| Crystal | Symmetry | Case | Theory | Remark | Result |
|---|---|---|---|---|---|
| NaCl(110)–Pt(001) interface | - | - | ML-r2SCAN+rVV10 with HSE06 band edges | - | n-type Schottky barrier 3.14 eV |
| CrIr2Pt | P4/mmm | - | ML-r2SCAN | - | incompressibility 284 GPa |
| C16H6N6 | C2/c, No. 15 | - | ML-r2SCAN+rVV10 | - | effective mass of holes 4.5 m_0 |
| SnO(001)–Ta(110) interface | - | - | ML-r2SCAN+rVV10 with HSE06 band edges | - | n-type Schottky barrier -0.13 eV |
| (10-14)-oriented BaPdZnIn surface | R3m, No. 160 | - | ML-r2SCAN | - | E_ads of HCOO (r2SCAN) -2.95 eV |
| B15H12C5S4NO3 | P-1 | - | ML-r2SCAN+rVV10 | without LO-TO splitting | ω_max(Γ) 3088 cm⁻¹ |
| amorphous LaO1.29N0.14/4H-SiC | - | - | ML-r2SCAN with hybrid band edges | a learned potential made the glass; this method failed a lab check | conduction-band offset (insulator minus the semiconductor) -0.07 eV |
| La0.5Y0.5ScO3/YScO3 on NdScO3(001) | - | - | an ML model of a dielectric-dependent hybrid + spin-orbit coupling | this method failed a lab check | valence-band offset (first layer minus the second layer) -0.08 eV |
| crystalline Ta3TlN4/amorphous Al2O3, with 7 interfacial O atoms per nm² | - | - | ML-r2SCAN | a learned potential made the glass | unrelaxed interfacial separation energy per unit area 3.30 J m⁻² |
| Sr0.5Pb0.5HfO3–CaSn0.75Ge0.25O3 heterointerface, (001) orientation, at the in-plane lattice constant of LSAT | - | - | an ML model of a dielectric-dependent hybrid + spin-orbit coupling | this method failed a lab check | conduction-band offset (second layer minus the first layer) -0.45 eV |
| LiBa2IO6 | Fm-3m, No. 225 | temperature: 300 K | ML-r2SCAN | - | lattice contribution to thermal conductivity in the isotopically pure limit 3.6 W/mK |
| Na2YLaS6 | Cmcm, No. 63 | - | ML-r2SCAN | - | predicted band gap 1.58 eV |